Rough figures, taken from calculations and perturbed at random

Q: What does approximate HSE06 give for carbon substituting for oxygen next to fluorine substituting for oxygen in ferroelectric orthorhombic HfO2?
A: The (2+/+) CTL above the VBM is 2.94 eV.

Task: estimate the approximate HSE06 result for carbon substituting for oxygen next to yttrium substituting for zirconium in ordered Hf0.5Zr0.5O2 in Pc, no. 7 (chemically ordered alloy).
Answer: (2-/3-) CTL above the VBM 3.16 eV